Within ML-r2SCAN, from the Fermi surface, the niobium cobalt boride Nb$_{2}$CoB$_{2}$ (space group Immm) is found to have a mean plasma energy ħω_p of 3.71 eV. Within ML-r²SCAN, Mg$_{5}$Si$_{2}$N$_{6}$ (space group Pmm2) is found to have a shear modulus of 79 GPa. Within ML-r²SCAN, PoGeAsO$_{6}$ (space group Cm) is found to have an electron effective mass m* of 0.91 m_0. Within ML-r2SCAN, quasi-harmonic to first order, La$_{3}$Ca$_{2}$Sb$_{3}$O$_{14}$ (space group R$\bar{3}$m) is found to have a direction-averaged linear expansion coefficient α$_{L}$(300 K) computed with the r2SCAN functional of 8.5 ppm/°C.